Values estimated by a neural network for materials that may not exist (not calculations)

O8 S16 V3 Y11 (space group I-4, no. 82)
functional: ML-r2SCAN meta-GGA
remark: without LO-TO splitting
highest-frequency Γ mode without LO–TO splitting: 691 cm^-1

Ba6Ga2FeCu6F36 (space group P21/c)
functional: ML-PBEsol+U
remark: without LO-TO splitting
highest-frequency Γ mode without LO–TO splitting: 599 cm^-1

Be8 C3 N24 Si9 Sn4 (space group P1, no. 1)
functional: ML-r2SCAN meta-GGA
remark: without LO-TO splitting
highest-frequency Γ mode without LO–TO splitting: 1549 cm^-1

cesium strontium bismuth bromide CsSrBiBr6 (space group P312, no. 149)
functional: ML-r²SCAN+rVV10
remark: without LO-TO splitting
highest-frequency Γ mode without LO–TO splitting: 176 cm^-1

Mg2VO4Cl (space group Pbcm)
functional: ML-r²SCAN0
remark: without LO-TO splitting
highest-frequency Γ mode without LO–TO splitting: 986 cm^-1

mercury manganese chloride HgMnCl4 (space group R-3m, no. 166)
functional: ML-r²SCAN+U+rVV10
remark: without LO-TO splitting
highest-frequency Γ mode without LO–TO splitting: 255 cm^-1

strontium lanthanum tungsten oxide Sr6La2W3O18 (space group R-3m, no. 166)
functional: ML-r2SCAN meta-GGA
remark: without LO-TO splitting
highest-frequency Γ mode without LO–TO splitting: 857 cm^-1

O8 Sb1 Sn4 (space group C2/m, no. 12)
functional: ML-r2SCAN meta-GGA
remark: without LO-TO splitting
highest-frequency Γ mode without LO–TO splitting: 666 cm^-1

Ca1 N4 Si1 Zn3 (space group I4_1/a, no. 88)
functional: ML-r²SCANh
remark: without LO-TO splitting
highest-frequency Γ mode without LO–TO splitting: 884 cm^-1

As1 O1 Sc1 Sr1 (space group Pmc2_1, no. 26)
functional: ML-r²SCANh
remark: without LO-TO splitting
highest-frequency Γ mode without LO–TO splitting: 575 cm^-1

As1 Au3 S3 (space group R3m, no. 160)
functional: ML-r2SCAN meta-GGA
remark: without LO-TO splitting
highest-frequency Γ mode without LO–TO splitting: 381 cm^-1

strontium lead oxide Sr2PbO4 (space group I4/mmm, no. 139)
functional: ML-r2SCAN meta-GGA
remark: without LO-TO splitting
highest-frequency Γ mode without LO–TO splitting: 593 cm^-1

Ru-Au compound Ru3Au5 (space group P3m1, no. 156)
functional: ML-r2SCAN meta-GGA
remark: without LO-TO splitting
highest-frequency Γ mode without LO–TO splitting: 230 cm^-1

CdInO(BO3) (space group Pnma)
functional: ML-r2SCAN meta-GGA
remark: without LO-TO splitting
highest-frequency Γ mode without LO–TO splitting: 1306 cm^-1

zinc iron chromium oxide Zn2FeCr3O8 (space group R-3m, no. 166)
functional: ML-r2SCAN meta-GGA
remark: without LO-TO splitting
highest-frequency Γ mode without LO–TO splitting: 680 cm^-1

magnesium mercury zinc selenide MgHgZn2Se4 (space group Cm, no. 8)
functional: ML-r²SCAN+rVV10
remark: without LO-TO splitting
highest-frequency Γ mode without LO–TO splitting: 302 cm^-1